Approximate values from a learned model

glassy Si₃₄Hf₅.₁O₂₆.₈N₃₄.₁ | ML-r2SCAN+rVV10 (remark: a learned potential made the glass) | density 3.74 g cm⁻³
Be₄Pd₃Rh (space group P4/mmm), neutral missing Rh atom (v_Rh), Rh-rich | ML-r2SCAN | E_form 2.60 eV
glassy Ti₁₅.₈La₁₅.₁Al₅.₉O₆₃.₂ | ML-r2SCAN (remark: a learned potential made the glass) | predicted Eg including tail states 3.49 eV
Al₂Mo₂C (101̄2) surface (space group P6₃/mmc) | ML-BEEF-vdW, on RPBE's structures | H adsorption energy (BEEF-vdW) -0.63 eV
monoclinic zinc diarsenide, substitutional C impurity at the As site (C_As), in the growth that favours it most | ML-r2SCAN with HSE06 band edges (remark: further charges may be stable) | E_form (EF at midgap) 2.24 eV
SrTi5O11 (space group P21/c) | ML-r2SCANh (remark: without LO-TO splitting) | highest optical phonon frequency at Γ 873 1/cm
ordered CaTe₀.₅S₀.₅ (space group P2), Sᵢ migration, path: the easiest | ML-HSE06 on a learned potential's paths | barrier height for migration 0.45 eV
SnAg₂BaSe₄ (space group I222) | ML-HSE06 with spin-orbit coupling | predicted energy gap 0.77 eV
AuGa/AlGaSb₂(001) Schottky contact | ML-r2SCAN with HSE06 band edges (remark: this method failed a lab check) | n-type Schottky barrier 0.55 eV
SrVSiAl₅ (space group Imm2) | ML-r2SCAN | predicted energy gap 0.00 eV
La₂Se₂S (space group C2/m), S antisite on the La site (S_La) | ML-DD-RSH-CAM (remark: further charges may be stable) | trap level Et − Ev (0/+1) 1.04 eV
Mg2NF (space group I41/amd), C on N's site | ML-r2SCAN with HSE06 band edges (remark: further charges may be stable) | trap level Et − Ev (-1/0) 1.79 eV
Cu₃PSe₂S₂ (space group Pc), substitutional Li impurity at the Cu site (Li_Cu), in the growth that favours it most | ML-r2SCAN+rVV10 with HSE06 band edges (remark: further charges may be stable) | E_form (EF at midgap) 0.06 eV
glassy Si₁₇.₄La₁₇Ti₁.₈O₆₃.₈ | ML-r2SCAN (remark: a learned potential made the glass) | static relative permittivity 14.1
interface of ZnS₀.₄₃₇₅Se₀.₃₇₅Te₀.₁₈₇₅ with Zn₀.₄₃₇₅Cd₀.₀₆₂₅Mg₀.₅Se (substrate: Zn₀.₆₂₅Cd₀.₃₇₅Se(001)) | ML-HSE06 + spin-orbit coupling (remark: this method failed a lab check) | conduction-band offset (Zn₀.₄₃₇₅Cd₀.₀₆₂₅Mg₀.₅Se minus ZnS₀.₄₃₇₅Se₀.₃₇₅Te₀.₁₈₇₅) 0.08 eV
TiZrYRbSb₂ (space group R3m), neutral missing Y atom (v_Y), Y-rich | ML-r2SCAN+rVV10 | E_form 2.16 eV